Machine-learning estimates, not calculations

Crystal & Functional & Remark & Result \\
\hline
monoclinic AlNbO4(001) with a cubic TiW(110) [bcc (110)] overlayer & surrogate r2SCAN+rVV10 & this method failed a lab check: work of separation & separation work 1.68 J m-2 \\
P42/mnm Ti2N(110) on Pm-3m RbCaF3(100) & surrogate r2SCAN+rVV10 & this method failed a lab check: work of separation & separation work 0.94 J m-2 \\
tetragonal WSi2(110) with a tetragonal Ir3Si(110) overlayer & surrogate r2SCAN+rVV10 & - & separation work 5.34 J m-2 \\
C15 ScNi2(100) with a CsCl-type NdCd(100) overlayer & surrogate r2SCAN+rVV10 & - & separation work 2.98 J m-2 \\
bcc Mo(111) with a tetragonal Zr5Te4(100) overlayer & surrogate r2SCAN+rVV10 & - & separation work 2.4 J m-2 \\
Fm-3m Ir(100) on P-6m2 NbN(10-12) & surrogate r2SCAN+rVV10 & - & separation work 5.59 J m-2 \\
tetragonal SrWO4(001) with an orthorhombic CuTe(001) overlayer & surrogate r2SCAN+rVV10 & this method failed a lab check: work of separation & separation work 0.26 J m-2 \\
bcc Na(111) with a B2 TiRe(111) overlayer & surrogate r2SCAN+rVV10 & - & separation work 1.61 J m-2 \\
Fm-3m Al(111) on Pbam Ti9Se2(010) & surrogate r2SCAN+rVV10 & - & separation work 2.04 J m-2 \\
orthorhombic VB(010) with a cubic Fe(110) overlayer & surrogate r2SCAN+rVV10 & - & separation work 6.07 J m-2 \\
orthorhombic Ir3Si4(100) with a cubic ZrIr3(100) overlayer & surrogate r2SCAN+rVV10 & - & separation work 5.56 J m-2 \\
I41/amd Zr9S2(001) on Ia-3 AgSbF6(100) & surrogate r2SCAN+rVV10 & this method failed a lab check: work of separation & separation work 4.36 J m-2 \\
HfO2(001) (baddeleyite type) covered by K(110) & surrogate r2SCAN+rVV10 & this method failed a lab check: a work of adhesion's change between two substrates & ideal work of separation (W_sep) 0.81 J m-2 \\
tetragonal CuAu(110) with a hexagonal Nb3S4(11-20) overlayer & surrogate r2SCAN+rVV10 & - & separation work 1.27 J m-2 \\
monoclinic Nb2O5(100) with a tetragonal Pd4S(110) overlayer & surrogate r2SCAN+rVV10 & this method failed a lab check: work of separation & separation work 1.26 J m-2 \\
Im-3m Na(110) on R-3m Ti8C5(01-15) & surrogate r2SCAN+rVV10 & - & separation work 1.13 J m-2 \\
half-Heusler TmNiSb(110) with a CsCl-type TmTl(110) overlayer & surrogate r2SCAN+rVV10 & this method failed a lab check: work of separation & separation work 2.09 J m-2 \\
trigonal SnS2(0001) with a cubic TbHg(100) overlayer & surrogate r2SCAN+rVV10 & this method failed a lab check: work of separation & separation work 4.28 J m-2 \\
P63/mmc Re(10-11) on Cmcm SrSn(010) & surrogate r2SCAN+rVV10 & - & separation work 1.7 J m-2 \\
Pnma Ni2Si(101) on Im-3m Cr(100) & surrogate r2SCAN+rVV10 & - & separation work 3.76 J m-2 \\
monoclinic Zn2V2O7(110) with a tetragonal ZnGeP2(101) overlayer & surrogate r2SCAN+rVV10 & - & separation work 0.61 J m-2 \\
orthorhombic CaBr2(110) with a trigonal GaPO4(0001) overlayer & surrogate r2SCAN+rVV10 & - & separation work 0.7 J m-2 \\
Pm-3m ScPt3(100) on Fm-3m CsH(100) & surrogate r2SCAN+rVV10 & this method failed a lab check: work of separation & separation work 1.62 J m-2 \\
Ca(001) on Al2O3(100) (β-gallia structure) & surrogate r2SCAN+rVV10 & this method failed a lab check: a work of adhesion's change between two substrates & ideal work of separation (W_sep) 0.44 J m-2 \\